About these data: all values are estimated by a machine-learned model of the named method and are neither calculated nor measured. Some random noise has been added.

Turning to a complex of one vacancy and one Ga and one C on adjoining lattice sites in Ge, the surrogate hybrid DFT (HSE06) vacancy-dopant cluster binding energy (amount by which the neutral cluster lies below all its isolated neutral parts) amounts to about 0.8 eV.
Surrogate hybrid DFT (HSE06) predicts the binding energy Eb (isolated defects minus complex) for neutral defects for Y on Si's site next to interstitial S in diamond cubic Si (Fd-3m) to be about 2.14 eV.
The value we adopt for the surrogate hybrid DFT (HSE06) binding energy (positive if they attract) (between neutral defects) of sulfur on a lattice site next to the gold interstitial in diamond-cubic germanium is 1.9 eV.
At the surrogate hybrid DFT (HSE06) level, the E_b (positive if bound) for neutral pair from neutral constituents for the N_Ge-Mg_Si associate in zinc blende SiGe (ordered alloy) is 2.6 eV.
The surrogate hybrid DFT (HSE06) data give the binding energy of the complex (neutral pair from neutral constituents, isolated defects minus complex) for the complex formed by Co at a substitutional site and a H interstitial in Si-I as about 2.4 eV.
The short answer is that the surrogate hybrid DFT (HSE06) vacancy-dopant cluster binding energy (amount by which the neutral cluster lies below all its isolated neutral parts) for a vacant site bordered by three As in substitutional positions in Si-I is 5.2 eV.
For Zr on Ge's site next to interstitial Au in zinc-blende SiGe (F-43m, an ordered alloy), surrogate hybrid DFT (HSE06) gives the pairing energy (neutral defects, isolated defects minus complex) as 3.2 eV.
In the case of a vacancy with one Be and two Sn on neighbouring lattice sites in diamond cubic Si (Fd-3m), the total association energy (energy released when the vacancy and all dopants come together, all species neutral) from surrogate hybrid DFT (HSE06) is 3.4 eV.
The predicted pair binding energy for neutral defects (positive if bound) for a defect pair of substitutional C and substitutional Fe (C_Ge–Fe_Ge) in diamond-cubic Ge (Fd3̄m, no. 227), using surrogate hybrid DFT (HSE06), is 0.6 eV.
The surrogate hybrid DFT (HSE06) data give the binding energy Eb (neutral pair from neutral constituents, energy released on pairing) for the scandium interstitial neighboring the vanadium interstitial in diamond cubic silicon (Fd-3m) as 1.02 eV.
Note on a Li_i-Ag_i pair in diamond cubic Si: binding energy (positive if they attract) (between neutral defects) with surrogate hybrid DFT (HSE06) is 0.5 eV.
The incremental interstitial binding energy for one W atom in an interstitial position held at the vacancy-centred As2V cluster in diamond-cubic Ge (Fd-3m) (remark: all defects neutral), according to surrogate hybrid DFT (HSE06), is 2.8 eV.
